Approximate values: calculated results with some random noise added.

For the interface of Si on Si0.75Ge0.25(001) (remark: the alloy is an ordered stand-in), approximate DFT (r2SCAN) gives the conduction band offset (Si less Si0.75Ge0.25) as -0.16 eV.
The short answer is that the approximate DFT (r2SCAN) conduction band offset (AlN less GaN) for the interface of AlN on GaN(0001) is about 1.56 eV.
For the conduction band offset (In0.5Al0.5As less In0.5Ga0.5As) for the In0.5Al0.5As/In0.5Ga0.5As(001) heterojunction, the approximate hybrid DFT (HSE06) value is 0.6 eV.
Question: For the Al0.25Ga0.75N/GaN(0001) heterojunction, what is the conduction band offset (Al0.25Ga0.75N less GaN) in approximate DFT (r2SCAN)? Answer: 0.5 eV.
Note on the In0.25Ga0.75As/GaAs(001) heterojunction: conduction band offset (In0.25Ga0.75As less GaAs) with approximate hybrid DFT (HSE06) is about -0.27 eV.
The conduction band offset (In0.25Ga0.75As less GaAs) that approximate hybrid DFT (HSE06) assigns to the In0.25Ga0.75As/GaAs(001) heterojunction is -0.17 eV.
Using approximate hybrid DFT (HSE06), we find that the conduction band offset (In0.25Ga0.75As less GaAs) for the In0.25Ga0.75As/GaAs(001) heterojunction is -0.22 eV.
Going by approximate hybrid DFT (HSE06), the conduction band offset (GaAs less Ge) for the interface of GaAs on Ge(001) should be about -0.1 eV.
